Compound & Symmetry & Functional & Mean linear thermal expansion at 300 K by r2SCAN [10⁻⁶/K] \\
\hline
Ca3V7In6RePt9 & P6/mmm & ML-r2SCAN, quasi-harmonic to first order & 10 \\